Estimated by a model fitted to DFT

4H-SiC, substitutional barium on the carbon sublattice beside an aluminum atom occupying a silicon site by ML-HSE06 (remark: shallow levels aren't counted) -> transition level for -1/-2 relative to the VBM 2.64 eV
cubic In2O3, extra O atom between lattice sites immediately neighbouring an interstitial K atom by ML-estimated HSE06 -> neutral binding energy 0.4 eV
wurtzite ZnO, complex of the Li_Zn substitutional defect and Mo occupying one Zn site at nearest-neighbour separation by ML-predicted HSE06 (remark: shallow levels aren't counted) -> thermodynamic charge transition level (+1/0) from the valence band 2.34 eV
alpha-Al2O3 (R-3c), Mg occupying one Al site as a nearest neighbour of Li occupying one Al site by estimated HSE06 -> binding energy of the 0 complex 0.76 eV
β-Si3N4 (P63/m), V_N-Cr_i complex by ML-predicted HSE06 -> complex binding energy, v_N(+1) + Cr_i(+2) → v_N–Cr_i(+3) 0.06 eV
diamond cubic Si (Fd-3m), nearest-neighbor pair of a Na_i interstitial and a Te atom occupying a Si site by ML-HSE06 (remark: shallow levels aren't counted) -> +3/+2 level, VBM-referenced 0.23 eV
ZrSiO4 (I41/amd), first-neighbour pair formed by Re occupying one Si site and a single Si vacancy by estimated HSE06 (remark: shallow levels aren't counted) -> location of ε(-3/-4) above the valence band edge 5.38 eV
monoclinic ZrO2, complex of substitutional Ge on the Zr site and the W_Zr substitutional defect at nearest-neighbour separation by ML-HSE06 (remark: shallow levels aren't counted) -> ε(-2/-3) − E_V 5.12 eV